Q: What does ML-r2SCAN+rVV10 with HSE06 band edges give for F-43m BN(100) on P-3m1 Cs2PtC2(10-10)?
A: The valence band lineup (film measured from the substrate) is -3.4 eV.

Task: estimate the ML-r2SCAN+U+rVV10 and HSE06 result for Fe2GePbF14 (space group P63).
Answer: high-frequency dielectric constant 2.4

Q: What does ML-HSE06 hybrid DFT give for CoAsO2(TeO3) (space group #19)?
A: The high-frequency dielectric constant is 3.7.

Q: What does ML-r2SCAN+rVV10 give for Ge58S42 glass (remark: a learned potential made the glass)?
A: The density ρ is 3.9 g/cm^3.

Q: What does ML-r2SCAN+rVV10 give for the Ni(111)/ML BiOI contact?
A: The unrelaxed work of adhesion is 0.7 J m⁻².

Q: What does an ML model of the study of adsorption in HSE06 (starting from r2SCAN's structures) give for the (10-10) surface of Hf3Nb2Ge3 (space group P63/mcm)?
A: The adsorption energy E_ads of S at the HSE06 level is -3.3 eV.

Q: What does ML-r2SCAN meta-GGA give for Li3RhF6 (space group #148)?
A: The hole effective mass is 20 m₀.

Q: What does ML-r2SCAN+rVV10 give for Si0.51Ca0.49OxNy glass (N/(N+O) = 0.53) (remark: a learned potential made the glass)?
A: The Young's modulus (Y) is 111 GPa.

Task: estimate the ML-r2SCAN+rVV10 result for a film of Sn(100) on LaGaO3(120) (remark: this method failed a lab check).
Answer: work of separation 0.7 J m⁻²

Task: estimate the ML-r2SCAN meta-GGA result for Ta4LiH5 (space group #22).
Answer: heat of formation -0.2 eV per atom

Q: What does ML-r2SCAN+rVV10 give for P6/mmm ThIr5(0001) on Pnma ScAlO3(110) (remark: this method failed a lab check)?
A: The work of separation is 2.1 J m⁻².

Task: estimate the ML-r2SCAN meta-GGA result for Co5Nb47Pd4Ta44 glass (remark: a learned potential made the glass; the modulus is about 15% above a fully relaxed glass's).
Answer: Young's modulus (Y) 116 GPa

Q: What does ML-r2SCAN+rVV10 with HSE06 band edges give for the cubic LuRh2(110)/monoclinic SrSiO3(10-1) interface (remark: this method failed a lab check)?
A: The n-type barrier height is 1.6 eV.

Q: What does ML-r2SCAN meta-GGA give for Sb0.2Se0.4S0.4 glass (remark: a learned potential made the glass)?
A: The dielectric constant κ (static) is 14.

Q: What does ML-r2SCAN+rVV10 give for KBa3Cu3P3 (space group #160)?
A: The plasma energy is 2.1 eV.

Task: estimate the ML-r2SCAN meta-GGA result for HfZr9Ti2N12O6 (space group #73).
Answer: bulk modulus B 211 GPa